Calculated results with some random noise added

Calculations on nitrogen incorporated on the oxygen sublattice paired with fluorine incorporated on the oxygen sublattice in cubic Y2O3 [Ia-3, no. 206] with approximate hybrid DFT (HSE06) yield a binding energy (positive if they attract) (between neutral defects) of 2.76 eV. Calculations on carbon incorporated on the nitrogen sublattice paired with aluminum incorporated on the silicon sublattice in beta-Si3N4 with approximate hybrid DFT (HSE06) yield a transition level above valence band (0/-1) of 1.64 eV.